Surrogate-model predictions

crystal  theory  remark  work of separation [J/m^2]
Hf₂Ge(112) (I4/mcm)/V₅Si₃(101) (I4/mcm) interface  ML-estimated r²SCAN+rVV10  -  4.28
BaNbO₃(100) (Pm-3m)/PbZrO₃(100) (Pbam) interface  ML-estimated r²SCAN+rVV10  this method failed a lab check: work of separation  1.32
Sn₂S₃(101) (Pnma)/Li₂Se(111) (Fm-3m) interface  ML-estimated r²SCAN+rVV10  -  0.2
CoPt(101) (P4/mmm)/Sr₂Si(100) (Pnma) interface  ML-estimated r²SCAN+rVV10  this method failed a lab check: work of separation  1.54
PtSn(10-10) (P6₃/mmc)/MnPS₃(001) (C2/m) interface  ML-estimated r²SCAN+rVV10  this method failed a lab check: work of separation  0.35
ScAlO₃(110) (Pnma)/BN(0001) (P6₃/mmc) interface  ML-estimated r²SCAN+rVV10  -  0.42
CuPd(110) on Ni2Si(210) (Co2Si structure)  ML-estimated r²SCAN+rVV10  this method has passed no lab check, and failed one on pairs that react  3.8
CuPd(110)–LaScO₃(100) interface  ML-estimated r²SCAN+rVV10  this method failed a lab check: a work of adhesion's change between two substrates  1.34